compound; functional; remark; predicted Tauc gap [eV]
a-Ag9Te27Se64 (at.%); ML-r2SCAN with HSE06's shift; "a learned potential made the glass; this method failed a lab check"; 0.67
a-Zr4Te27Se69 (at.%); ML-r2SCAN with HSE06's shift; "a learned potential made the glass; this method failed a lab check"; 0.93